These calculated values have been blurred a little, so none is exact

approximate HSE06 run on bixbyite In2O3 (Ia-3), Zn-Zn pair (Zn_{In}–Zn_{In}) finished: binding energy (positive if they attract) (between neutral defects) = 1.79 eV